Estimates, from a fitted model

Columns: ML-estimated band-gap energy [electron volts]; ML-estimated heat conductivity [W/m·K]; ML-estimated α_L [10⁻⁶/K]; ML-estimated volume per atom [Å³]; ML-estimated static dielectric constant ε(0)
Sm₃PSe₃O₄ = 2.36 1.4 11.7 18.1 15.7
LuBi₂Cl₀.₂₅F₀.₇₅O₄ = 2.72 1.4 12.6 15.2 27.7
Ca₃Cu₃Ge₄Se₃O₄ = 1.76 1.6 15.4 17.2 22.6
yttrium iron gallium oxide YFe₀.₉Ga₀.₁O₃ = 2.21 4.9 9.7 11.4 24.4
Nd₄Ga₃SbO₁₃ = 4.53 2.3 9.1 12.6 19.1
Al₂Se₂O₉ = 5.43 4.7 13.8 13.4 5.8
Cs3Sc2I9 = 2.84 0.45 32.8 43 7.9
Tm2Te4SeO14 = 3.86 1.1 15.4 14.5 15.6
orthorhombic strontium tin mercury telluride SrSnHgTe₄ (No. 40) = 1.04 0.45 17.3 35 16.4
Pt(SO4)2 = 2.42 6.3 17.2 13.0 5.6
barium rubidium oxide BaRb₆O₄ = 2.51 1.0 25.6 25 11.6
AsBrO₂F₆ = 4.22 1.2 31.0 15.1 4.55
KAg₅(PS₄)₂ = 2.56 0.30 16.2 22 9.5
Rb₀.₅Cs₁.₅NaLaCl₆ = 6.61 0.60 32.0 33 7.0
hafnium zirconium sulfide Hf₀.₉₇Zr₀.₀₃S₂ = 1.92 6.7 12.4 22 26.4
cesium yttrium silver sulfide Cs₂YAg₃S₄ = 2.46 0.49 19.7 26 11.7
Sr₂As₂Fe = 0.50 2.0 14.8 26 16.8
Na3GaN2 = 1.73 4.8 21.7 14.4 11.4
sodium cesium scandium bromide NaCs₂ScBr₆ = 4.31 0.62 33.2 34 7.6
tantalum holmium oxide Ta₀.₂Ho₀.₈O₂ = 4.43 1.5 8.9 13.0 18.3
cerium gadolinium sulfide CeGdS₃ = 1.31 1.2 13.2 23 20.8
Cs₂LiYb₀.₅In₀.₅Cl₆ = 3.58 0.69 30.8 28 7.8
GdH₂PO₅ = 7.03 2.1 11.8 10.4 9.4
Sr2Ni0.59Zn0.41TeO6 = 3.81 2.2 11.6 12.5 14.2
trigonal Eu₀.₉₉Sc₀.₀₁Cu₂GeS₄ (No. 152) = 2.23 1.4 10.1 20 10.8
trigonal LiCaAl₀.₉₆Ga₀.₀₄F₆ (No. 163) = 12.22 4.0 16.5 11.6 6.5
Sn0.2Ge0.8S2 = 3.14 2.5 9.8 25 8.4
Ag₂HgGeSe₄ = 0.95 0.43 5.6 26 14.8
Na₂SrSnS₃.₂Se₀.₈ = 2.87 1.0 21.6 25 11.5
mercury silver hafnium sulfide Hg₂Ag₂HfS₅ = 1.70 0.40 12.8 22 22.9
Gd₂CaTe₁.₉₅Se₀.₀₅S₂O₁₄ = 4.90 1.5 13.4 13.9 10.8
MgGeN₁.₉₆As₀.₀₄ = 3.85 18 4.6 11.9 9.2